Estimates for ideal, clean interfaces

estimated r²SCAN+rVV10 gives BaO2 (001) covered by MoO3 (100) a work of separation of 0.6 J/m2.